Task: estimate the ML-r2SCAN result for trigonal Ag2GaAlO4 (P-3m1).
Answer: incompressibility 168 GPa

Q: What does ML-r2SCAN give for Sc3PdCdGe3 (P-6)?
A: The incompressibility is 98 GPa.